Estimated by a model fitted to DFT

orthorhombic Sb2S3(100) deposited on cubic Li2Te(111) by ML-predicted r²SCAN+rVV10 → interfacial work of separation 0.3 J m⁻²
stannite-type Ag2ZnSnS4(103) deposited on orthorhombic CdP2(100) by ML-predicted r²SCAN+rVV10 → interfacial work of separation 0.8 J m⁻²
CrB-type TaB(111) deposited on orthorhombic HfSi2(010) by ML-predicted r²SCAN+rVV10 → interfacial work of separation 4.48 J m⁻²
hexagonal VB2(10-12) deposited on rhombohedral InSe(0001) by ML-predicted r²SCAN+rVV10 (remark: this method failed a lab check: work of separation) → interfacial work of separation 1.15 J m⁻²